# Properties predicted by machine learning for real and hypothetical materials (not first-principles results)

Cd (101̄0) contact to monolayer InSe; ML-r2SCAN+rVV10; unrelaxed work of separation W_sep: 0.34 J/m2